# Learned estimates of DFT results for known or invented materials (not simulated directly)

At the ML-r2SCAN meta-GGA level, Mo2MnSnN (P4/mmm) shows an elastic constant (C33) of 344 GPa.
At the ML-r2SCAN meta-GGA level, ZrTiIr2 (P4/mmm) shows a wavelength (dip in reflectance) of 505 nm.
According to ML-r2SCAN meta-GGA, bismuth nickelate (P2₁/c) has a density of 8.90 g/cm³.
According to ML-r2SCAN meta-GGA, GaFe₂MoO (P4/mmm) has a magnetisation of 0.243 T.
According to ML-r2SCAN meta-GGA, CrV₆Mn₂Ta (Pmma) has a formation energy with spin-orbit coupling of -0.05 eV/atom.
According to ML-r2SCAN + SOC, V₃Li₃Rb₆Se₈S₄ (Pnma) has a conduction spin splitting of 0.0 meV.
According to ML-r2SCAN meta-GGA, HfSe (P6₃/mmc) has a highest plasma frequency of 3.32 eV.
According to ML-r2SCAN meta-GGA, PbPd₂Nb₆Y₄S₁₀ (Pmma) has an elastic constant (C33) of 189 GPa.
At the ML-r2SCAN meta-GGA level, AlMg₁₄Sc (P4/mmm) shows an absorption of a small sphere in water (400 to 700 nm) of 8.11 μm²/μm³.
According to ML-r2SCAN+rVV10 and r2SCAN, AgGaPoSb₆Te₁₃ (P2) has an electron polaron binding of 6 meV.
At the ML-r2SCAN+rVV10 level, Sn₂TlBr₅ (I4/mcm) shows a widest phonon gap of 14 cm-1.
According to ML-r2SCAN meta-GGA, CeRuIn5 (P4/mmm) has a states at Fermi level with spin-orbit coupling of 0.536 per eV per atom.
At the ML-r2SCAN meta-GGA level, ZnNi₉As₂ (Pm3̄) shows a plasmonic quality −ε1/ε2 at 633 nm of 0.47.
According to ML-r2SCAN meta-GGA, La2Cu5Zn5 (Pmmm) has a least unscreened plasma energy over polarisations of 4.20 eV.
According to ML-r2SCAN meta-GGA, InAu₁₂Hf₃ (P4/mmm) has an interband ε2 (2 eV) of 17.4.
According to ML-r2SCAN+U shifted to the HSE06 gap, CrCoNiO₄ (P4₁22) has an estimated onset above band gap of 0.137 eV.